ML-r2SCAN with HSE06 band edges predicts that O vacancy in Y7Sc4GaO18 (C2/m) (remark: further charges may be stable) has an ε(0/-) − E$_v$ of 5.0 eV.
ML-DFT-HSE06 predicts that interstitial N in ScN (Fm-3m) (remark: further charges may be stable) has an ε(0/-) − E$_v$ of 0.8 eV.
ML-r2SCAN+rVV10 with HSE06 band edges gives Al on K's site in K2Sr8Te9 (Ima2) (remark: further charges may be stable) an ε(0/-) − E$_v$ of 2.3 eV.
ML-DFT-HSE06 predicts that a Pd-for-O substitution in yttrium(III) oxide (Y$_2$O$_3$) (C2/m, monoclinic) (remark: further charges may be stable) has an ε(0/-) − E$_v$ of 3.4 eV.
ML-r2SCAN with HSE06 band edges gives a Ga-for-Ge substitution in Al$_2$GeO$_4$F$_2$ (Pnma, orthorhombic) (remark: further charges may be stable) an ε(0/-) − E$_v$ of 2.2 eV.
ML-DFT-HSE06 gives a F-for-S substitution in GePb$_7$S$_{16}$ (I$\bar{4}$2d, tetragonal) (remark: further charges may be stable) an ε(0/-) − E$_v$ of 1.2 eV.
ML-r2SCAN with HSE06 band edges gives Al on Ge's site in CaGeO3 (I41/a) (remark: further charges may be stable) an ε(0/-) − E$_v$ of 1.2 eV.
ML-r2SCAN with HSE06 band edges gives a Si-for-P substitution in rhodium diphosphide (RhP$_2$) (P2$_1$/c, monoclinic) (remark: further charges may be stable) an ε(0/-) − E$_v$ of 0.0 eV.
ML-DD-RSH-CAM gives a N-for-Se substitution in HgCu$_2$GeSeS$_3$ (Cm, monoclinic) (remark: further charges may be stable) an ε(0/-) − E$_v$ of 0.7 eV.
ML-r2SCAN with HSE06 band edges gives O on F's site in Cd2Ti4O9F2 (C2/m) (remark: further charges may be stable) an ε(0/-) − E$_v$ of 1.2 eV.
ML-DD-RSH-CAM predicts that F on O's site in La2Ag2O2TeSe (P4mm) (remark: further charges may be stable) has an ε(0/-) − E$_v$ of 2.5 eV.
ML-r2SCAN with HSE06 band edges gives a C-for-As substitution in ZnYAsO (P4/nmm, tetragonal) (remark: further charges may be stable) an ε(0/-) − E$_v$ of 0.1 eV.
ML-DFT-HSE06 gives As on O's site in Zn2GeO4 (Imma) (remark: further charges may be stable) an ε(0/-) − E$_v$ of 2.3 eV.
ML-r2SCAN+rVV10 with HSE06 band edges gives a Sr-for-Tl substitution in CdTlRbBSe$_4$ (R$\bar{3}$, rhombohedral) (remark: further charges may be stable) an ε(0/-) − E$_v$ of 0.9 eV.
ML-r2SCAN+rVV10 with HSE06 band edges predicts that a Rh-for-Zn substitution in kesterite ZnCu$_2$GeTe$_4$ (remark: further charges may be stable) has an ε(0/-) − E$_v$ of 0.4 eV.
ML-DD-RSH-CAM predicts that an O-for-F substitution in lead difluoride (PbF$_2$) (P$\bar{6}$2m, hexagonal) (remark: further charges may be stable) has an ε(0/-) − E$_v$ of 2.8 eV.
ML-DFT-HSE06 predicts that a C-for-O substitution in ZrBa$_2$O$_4$ (I4/mmm, tetragonal) (remark: further charges may be stable) has an ε(0/-) − E$_v$ of 2.8 eV.
ML-DD-RSH-CAM gives a C-for-Al substitution in Al$_4$CdAs$_4$S (I$\bar{4}$, tetragonal) (remark: further charges may be stable) an ε(0/-) − E$_v$ of 1.5 eV.
ML-DFT-HSE06 predicts that an Ir-on-Nb antisite defect in Nb$_4$IrBa$_6$O$_{18}$ (R$\bar{3}$m, rhombohedral) (remark: further charges may be stable) has an ε(0/-) − E$_v$ of 0.7 eV.
ML-r2SCAN+rVV10 with HSE06 band edges gives a Nb-for-Hf substitution in hafnium disulphide (HfS$_2$) (R$\bar{3}$m, rhombohedral) (remark: further charges may be stable) an ε(0/-) − E$_v$ of 1.5 eV.
ML-DFT-HSE06 predicts that a Mn-for-Ga substitution in Ga$_2$Cu$_2$Se$_3$S (C2, monoclinic) (remark: further charges may be stable) has an ε(0/-) − E$_v$ of 0.1 eV.
ML-r2SCAN with HSE06 band edges predicts that As on Te's site in GaAlTe5 (I-4) (remark: further charges may be stable) has an ε(0/-) − E$_v$ of 0.2 eV.
ML-DD-RSH-CAM predicts that a missing P atom in Sn$_5$V$_5$Sb$_6$P$_9$ (Cm, monoclinic) (remark: further charges may be stable) has an ε(0/-) − E$_v$ of 0.2 eV.
ML-r2SCAN with HSE06 band edges gives a Ge-for-Te substitution in double perovskite calcium orthotellurate (remark: further charges may be stable) an ε(0/-) − E$_v$ of 1.5 eV.